At the ML-DFT (r2SCAN) level, Ti$_{2}$ZrGe$_{2}$ (P4/mbm) shows a plasma frequency of 2.83 eV.
According to ML-DFT (r2SCAN), Co2AuTe4 (Fd-3m) has a plasma frequency of 2.70 eV.